Hf5Te4(110)/CrSi2(10-10) interface / ML-r2SCAN+rVV10 with HSE06 band edges (remark: this method failed a lab check) / electron Schottky barrier 1.1 eV
1L-BiOCl contacted by Cu(111) / ML-r2SCAN+rVV10 / unrelaxed work of separation W_sep 0.4 J m⁻²
1L-ZrNCl contacted by Ga(010) / ML-r2SCAN+rVV10 / unrelaxed work of separation W_sep 0.2 J m⁻²
GaGeH3CO3 (P-31c, no. 163) / ML-HSE06 / high-frequency relative permittivity 2.8
AlGaO3 (R32, no. 155), Si replacing Ga / ML-HSE06 (remark: further charges may be stable) / (0/+1) defect level above the top of the valence band 6.0 eV
HfMn5Zn7 (Imm2, no. 44) / ML-r²SCAN / predicted band gap 0.0 eV
TcCl3 (2L) / ML-r2SCAN+rVV10 (remark: this method failed a lab check) / separation work 0.23 J m⁻²
TeO2(101) on ThOTe(001) / ML-r2SCAN+rVV10 (remark: this method failed a lab check) / interface separation energy 0.3 J m⁻²
AlHgPSe(11-20) (R3m, no. 160) / ML-r2SCAN+rVV10 / ionization energy 5.7 eV
glassy titanium-germanium (27 at.% Ti and 73 at.% Ge) / ML-r²SCAN (remark: a learned potential made the glass) / ε_s 22
HgMoO6Pd (P-31c, no. 163) / ML-r²SCAN / m_h 1.8 mₑ
AlNaS3Zn (Cc, no. 9) / ML-r²SCAN / static relative permittivity 7